At the ML-r2SCAN meta-GGA level, orthorhombic CuYSnSe2S (Cmcm, No. 63) (absolute temperature 300 K) shows a heat capacity at constant volume (C_v) of 1.72 MJ/(m³ K).